# Neural-network predictions for known or invented materials (not first-principles results)

When LuSn3 (No. 166) is calculated with ML-r²SCAN, the crystallographic density Dx is 8.5 g/cm³.
When CaZrTiN3 (No. 156) is calculated with ML-r²SCAN, the reflectance at a wavelength of 550 nm is 22 %.